BaZn3Mn2 (P6/mmm)
functional: ML-r²SCAN
reflectance at 450 nm: 52.1 %

Pd8Cr2P (Immm)
functional: ML-r²SCAN
reflectance at 450 nm: 54.0 %

InPt2Pr2 (P4/mbm)
functional: ML-r²SCAN
reflectance at 450 nm: 47.6 %

SnAm2S5 (Pbam)
functional: ML-r²SCAN
reflectance at 450 nm: 29.8 %

CsCl-type AlY
functional: ML-r²SCAN
reflectance at 450 nm: 61.4 %

Zr4Ge2As3 (P-6m2)
functional: ML-r²SCAN
reflectance at 450 nm: 48.0 %

Ge6NiAl2 (P-62m)
functional: ML-r²SCAN
reflectance at 450 nm: 67.4 %

Hf2FePd3 (P4mm)
functional: ML-r²SCAN
reflectance at 450 nm: 44.2 %

Ga3Zn4PdBa2 (P-4m2)
functional: ML-r²SCAN
reflectance at 450 nm: 55.7 %

TcZr2B6 (P6/mmm)
functional: ML-r²SCAN
reflectance at 450 nm: 47.0 %

BaMgRu (Pnma)
functional: ML-r²SCAN
reflectance at 450 nm: 54.2 %

CuHf4Ge (P4/mmm)
functional: ML-r²SCAN
reflectance at 450 nm: 49.3 %

Co6RhLa (P4/mmm)
functional: ML-r²SCAN
reflectance at 450 nm: 57.4 %

CuIr4B3 (Pmmm)
functional: ML-r²SCAN
reflectance at 450 nm: 45.2 %

AlSrSc (P6/mmm)
functional: ML-r²SCAN
reflectance at 450 nm: 43.6 %

BaPr2Nd2Mg4As (Pmma)
functional: ML-r²SCAN
reflectance at 450 nm: 49.6 %

MgNi5Ga4 (P4/mmm)
functional: ML-r²SCAN
reflectance at 450 nm: 41.4 %

La3Ru4Sn2Sb2 (P-3m1)
functional: ML-r²SCAN
reflectance at 450 nm: 44.7 %

Ga2CSb (P6_3/mmc)
functional: ML-r²SCAN
reflectance at 450 nm: 51.8 %

Mg5Zn3Cr2Ga6Pd31 (P2)
functional: ML-r²SCAN
reflectance at 450 nm: 56.6 %

Zn4Pd3RhY2 (P6_3/mmc)
functional: ML-r²SCAN
reflectance at 450 nm: 51.3 %

CoLiTe4 (C2/m)
functional: ML-r²SCAN
reflectance at 450 nm: 50.8 %

MoDy2Ge6 (C222)
functional: ML-r²SCAN
reflectance at 450 nm: 54.7 %

La2Rh2Ca (P4/mbm)
functional: ML-r²SCAN
reflectance at 450 nm: 53.7 %

Cu2Ge4Ga (P-3m1)
functional: ML-r²SCAN
reflectance at 450 nm: 54.4 %

Ni2RuS4 (P-1)
functional: ML-r²SCAN
reflectance at 450 nm: 46.0 %

MoCo4Sc (F-43m)
functional: ML-r²SCAN
reflectance at 450 nm: 59.4 %

Ga3IrHf2 (P6_3/mmc)
functional: ML-r²SCAN
reflectance at 450 nm: 46.9 %

Rh2IrCo3Hf6 (P6_3/mmc)
functional: ML-r²SCAN
reflectance at 450 nm: 47.1 %

Rh6Th2BC (R3m)
functional: ML-r²SCAN
reflectance at 450 nm: 49.3 %

Cr3V6Ti3C2 (I4)
functional: ML-r²SCAN
reflectance at 450 nm: 54.6 %

Ag3Ni5CuGa (P3m1)
functional: ML-r²SCAN
reflectance at 450 nm: 52.8 %